Surrogate-model predictions

Formula, Method, Remark, Work of separation [J/m^2]
rhombohedral NiCl2(0001) on orthorhombic SrHfO3(010), surrogate r2SCAN+rVV10, -, 0.48
trigonal MgCl2(0001) on rhombohedral BaSnF6(11-20), surrogate r2SCAN+rVV10, -, 0.19
monoclinic MgWO4(010) on orthorhombic SrY2O4(001), surrogate r2SCAN+rVV10, -, 1.23
trigonal BaMg2Bi2(0001) on tetragonal Ca3BN3(110), surrogate r2SCAN+rVV10, -, 1.44
Na(110)/CoSi2(111), surrogate r2SCAN+rVV10, "this method has passed no lab check, and failed one on pairs that react", 1.78
P63/mmc PtSn(10-10) on Fm-3m Th(100), surrogate r2SCAN+rVV10, -, 2.65
cubic FeNi3(110) on cubic Ni3Ge(110), surrogate r2SCAN+rVV10, -, 5.69
P4mm BaTiO3(100) on Pm-3m BaZrO3(110), surrogate r2SCAN+rVV10, -, 1.98
tetragonal Sn(100) on cubic NaBr(110), surrogate r2SCAN+rVV10, this method failed a lab check: work of separation, 0.3
tetragonal RuO2(110) on orthorhombic Ni2Ge(001), surrogate r2SCAN+rVV10, -, 2.4
cubic Al(100) on TiSi2(010) [Cmcm], surrogate r2SCAN+rVV10, -, 2.88
hexagonal Ti2AlN(10-10) on trigonal TiSe2(0001), surrogate r2SCAN+rVV10, -, 1.06